ML estimates for possibly hypothetical materials (not calculations)

- magnesium niobium aluminum nitride (Mg2NbAlN) [P4/mmm, no. 123]: ML-DFT-r2SCAN lowest principal unscreened plasma frequency 3.67 eV
- ZrScC2N5 [P63/mmc]: ML-r2SCAN+rVV10 magnetization M 0.000 μB per atom